Estimates for ideal, clean interfaces

cubic LaPd₃(100)/TiSi₂(001) (Cmcm) | ML-predicted r2SCAN+rVV10 | W_sep: 3.7 J/m²
cubic Co₂FeAl(111)/cubic Mo₃Si(111) | ML-predicted r2SCAN+rVV10 | W_sep: 5.4 J/m²
tetragonal Pa(110)/tetragonal Cu₂CdSnS₄(001) | ML-predicted r2SCAN+rVV10 (remark: this method failed a lab check: work of separation) | W_sep: 3.2 J/m²
Pm-3m SmRh(111) on C2/c Li3TaO4(001) | ML-predicted r2SCAN+rVV10 (remark: this method failed a lab check: work of separation) | W_sep: 1.6 J/m²
hexagonal Pt₂B(0001)/tetragonal NbPd₃(001) | ML-predicted r2SCAN+rVV10 | W_sep: 4.6 J/m²
Os(0001) on Ti-ended Ti5Si3(0001) (Mn5Si3 structure) | ML-predicted r2SCAN+rVV10 (remark: this method has passed no lab check, and failed one on pairs that react) | W_sep: 4.4 J/m²
tetragonal Ni₂B(101)/tetragonal Cu₂S(101) | ML-predicted r2SCAN+rVV10 (remark: this method failed a lab check: work of separation) | W_sep: 2.4 J/m²
Mg(0001) on V2O5(001) (shcherbinaite structure) | ML-predicted r2SCAN+rVV10 (remark: this method failed a lab check: a work of adhesion's change between two substrates) | W_sep: 2.7 J/m²